Estimates, from a fitted model

# ML-estimated volume per atom V₀ [Å³/atom]; ML-estimated compression modulus [GPa]
Cs2Ga2GeS6 | 28.4 20
Na2Ti3OBr12 | 30.2 12
GdCl3O9 | 14.57 34
YEuO3 | 14.49 150
Pb0.9Fe0.1Ga2O4 | 14.08 76
AgTe3Cl | 29.7 25
Rb2HfCl6 | 29.1 15
La6FeI0.5Br9.5 | 33.5 25
K2NiC4O4 | 16.36 33
orthorhombic NdAl2Ga8Fe2 (space group Cmcm) | 16.46 100
AsC9Br4N2La3F2 | 20.3 26
SmNiRu2O8 | 11.30 160
ZrO1.3S0.7 | 14.26 160
BaLi(BSe2)3 | 24.3 21
Rb2Mn3As4O14 | 14.82 52
K3Au2Br9 | 32.8 13
SbO | 18.10 38
Al3Pt2Cl3O5 | 14.38 90
monoclinic Cs3AgP4Se8 (space group C2/c) | 31.4 15
Eu2Sn2S5 | 24.4 47
Cu3Se2Br2O6 | 16.44 31
Lu0.05Sm0.95CoSi3 | 16.07 120
Sr2BH8Ga4Br2O3 | 15.27 27
CsHgC3S3P3 | 24.2 13
hexagonal KNbIr3O9 (space group P-6c2) | 12.85 150
Cs2ZnFe(CSb)6 | 26.1 34
K3ZrH2SO5Cl5 | 19.81 18
SbP3S4F6 | 20.2 13
monoclinic RbDy4S6 (space group C2/m) | 25.8 53
Bi3FeC6O6F17 | 14.57 23
Rb2Na10Ga3ScF24 | 13.62 43
LiC4SO3F9 | 12.94 10